Surrogate-model predictions

[ML-r²SCAN+rVV10] Pm-3m CuAu3(110) on F-43m AlAs(110) (remark: this method failed a lab check: work of separation): interfacial work of separation = 1.81 J m-2
[ML-r²SCAN+rVV10] face-centered cubic rhodium(111)/monoclinic Ni₃Sn₄(100): interfacial work of separation = 3.46 J m-2
[ML-r²SCAN+rVV10] tetragonal Nb₅Ge₃(110)/tetragonal CdZnTe₂(100) [zincblende (110)] (remark: this method failed a lab check: work of separation): interfacial work of separation = 1.88 J m-2
[ML-r²SCAN+rVV10] body-centered cubic lithium(100)/cubic scandium monoselenide (100): interfacial work of separation = 0.72 J m-2